CdInPTe (space group #160) by ML-r²SCAN+rVV10 (remark: without LO-TO splitting) => highest Γ-point phonon frequency 298 1/cm
Cs2AgMg2F7 (space group I4/mmm) by ML-r²SCAN (remark: without LO-TO splitting) => highest Γ-point phonon frequency 476 1/cm
SbB₃O₆ (space group #5) by ML-PBEsol+U (remark: without LO-TO splitting) => highest Γ-point phonon frequency 1439 1/cm
LiLa₃₂Ge₇Bi₁₆ (space group #82) by ML-r²SCAN (remark: without LO-TO splitting) => highest Γ-point phonon frequency 174 1/cm
LaBiS₃ (space group #11) by ML-r²SCAN+rVV10 (remark: without LO-TO splitting) => highest Γ-point phonon frequency 306 1/cm
RbAlGe2O6 (space group C2/c) by ML-r²SCAN (remark: without LO-TO splitting) => highest Γ-point phonon frequency 962 1/cm
stannite-type copper magnesium tin sulfide by ML-r²SCAN (remark: without LO-TO splitting) => highest Γ-point phonon frequency 365 1/cm
CdVF₅ (space group #164) by ML-r²SCAN+U (remark: without LO-TO splitting) => highest Γ-point phonon frequency 610 1/cm
ScTi2Zn2Mo4 (space group P1) by ML-r²SCAN (remark: without LO-TO splitting) => highest Γ-point phonon frequency 312 1/cm
NdCrS₃ (space group #62) by ML-r²SCAN+rVV10 (remark: without LO-TO splitting) => highest Γ-point phonon frequency 376 1/cm
C₁₆H₁₆O₅S (space group #2) by ML-r²SCAN+U (remark: without LO-TO splitting) => highest Γ-point phonon frequency 3187 1/cm
SrCaY₄S₈ (space group #160) by ML-r²SCAN+rVV10 (remark: without LO-TO splitting) => highest Γ-point phonon frequency 334 1/cm